formula & space group & system & functional & remark & result \\
\hline
Bi2Te2Se & R-3m & interstitial Cl & an ML model of the study of a defect (r2SCAN+rVV10, against HSE06's band edges) & further charges may be stable & formation energy of the defect with the Fermi level at mid-gap, under growth conditions that favour it 1.60 eV \\
CuCdGaS3 & Cm & Al on Ga's site, in the growth that favours it most & ML-r2SCAN with HSE06 band edges & further charges may be stable & defect formation energy E^f for a mid-gap Fermi level -0.01 eV \\
BaZn2(PO4)2 & P21/c & Ba vacancy, in the growth that favours it most & ML-r2SCAN with HSE06 band edges & further charges may be stable & defect formation energy E^f for a mid-gap Fermi level 0.95 eV \\
MgZnTe2 & Pmc21 & Zn on Te's site, in the growth that favours it most & ML-r2SCAN+rVV10 with HSE06 band edges & further charges may be stable & defect formation energy E^f for a mid-gap Fermi level 2.95 eV \\